Output of a DFT surrogate for real and hypothetical materials (not first-principles results):

Crystal & Theory & Remark & Interface separation energy [J/m^2] \\
\hline
R-3m YOF(0001) on R3c Ag3AsS3(11-20) & ML-r2SCAN+rVV10 & this method failed a lab check & 0.34 \\
dicobalt silicide (101) [Pnma] grown on gallium arsenide (111)B [F-43m] & ML-r2SCAN+rVV10 & this method failed a lab check & 2.81 \\
aluminum phosphide (110) [F-43m] grown on Ag2SiS3(001) [P21/c] & ML-r2SCAN+rVV10 & this method failed a lab check & 0.63 \\
P4/mmm MnIr(110) on F-43m AlAs(111)A & ML-r2SCAN+rVV10 & this method failed a lab check & 2.68 \\
Fm-3m Ir(110) on Fm-3m Mg2Si(111) & ML-r2SCAN+rVV10 & this method failed a lab check & 3.71 \\
chromium(111) [Im-3m] grown on gallium antimonide (111)A [F-43m] & ML-r2SCAN+rVV10 & this method failed a lab check & 2.73 \\
tungsten carbide (10-10) [P-6m2] grown on AgLaOS(001) [P4/nmm] & ML-r2SCAN+rVV10 & this method failed a lab check & 1.40 \\
KYS2(10-14) [R-3m] grown on tantalum triselenide (10-1) [P21/m] & ML-r2SCAN+rVV10 & this method failed a lab check & 0.33 \\
thorium monophosphide (100) [Fm-3m] grown on tungsten carbide (10-10) [P-6m2] & ML-r2SCAN+rVV10 & this method failed a lab check & 2.83 \\
beryllium telluride (110) [F-43m] grown on Ca3Ti2O7(100) [Cmc21] & ML-r2SCAN+rVV10 & this method failed a lab check & 0.84 \\
zinc gallate (100) [Fd-3m] grown on barium magnesium niobate (10-12) [P-3m1] & ML-r2SCAN+rVV10 & this method failed a lab check & 2.26 \\
P-4m2 AlInP2(100) [zincblende (110)] on Fm-3m Au(100) & ML-r2SCAN+rVV10 & this method failed a lab check & 1.74 \\